Estimated by a model fitted to DFT

We ran estimated HSE06 on a complex of Ba on the Hf site and a vacant Hf site in m-HfO2 (remark: shallow levels aren't counted) and found that its thermodynamic charge transition level (-4/-6) from the valence band is 3.08 eV.